Machine-learning estimates, not calculations

Compound  Functional  Remark  W_sep [J/m^2]
orthorhombic Ga(100) with a hexagonal MoC(112̄0) overlayer  estimated r²SCAN+rVV10  -  2.8
cubic BN(111)B with an orthorhombic V₂C(010) overlayer  estimated r²SCAN+rVV10  this method failed a lab check: work of separation  4.5
trigonal AgScSe₂(101̄4) with a trigonal CaZn₂P₂(101̄1) overlayer  estimated r²SCAN+rVV10  -  0.8
trigonal CaMg₂Sb₂(0001) with a hexagonal Na₃Sb(0001) overlayer  estimated r²SCAN+rVV10  -  0.6